Estimates from a network trained on simulations for possibly hypothetical materials (not simulated directly).

ML-r2SCAN with HSE06 band edges predicts that the 4H-SiC(000-1)–Ti interface (remark: this method failed a lab check) has an electron barrier of 0.7 eV. ML-r²SCAN predicts that ZnBeAlAsN4 (P21/c) has an electronic permittivity by r2SCAN of 4.8. ML-r2SCAN, quasi-harmonic to first order predicts that GaAcO3 (R-3c, no. 167) has a mean linear thermal expansion at 300 K by r2SCAN of 10 10⁻⁶/K. ML-r²SCAN predicts that amorphous Al2O3-SiO2-SrO-TiO2 (28.2 mol% SiO2, 16.9 mol% SrO and 14.1 mol% TiO2, balance Al2O3) (remark: a learned potential made the glass) has a formation energy of -3.1 eV/atom. ML-r2SCAN with HSE06 band edges gives the InGaAs2(110)–YB2 interface (remark: this method failed a lab check) an electron barrier of -0.1 eV. ML-r2SCAN+rVV10 gives two-layer V2MnS6 (remark: this method failed a lab check) a work of separation of 0.35 J/m². ML-HSE predicts that NaBa16Ag7Sc8Te32 (I4/mmm) has an estimated band gap of 1.3 eV. ML-r²SCAN predicts that Al12Ag4Pd7Pt (P4/m) has a plasma frequency of 6.0 eV.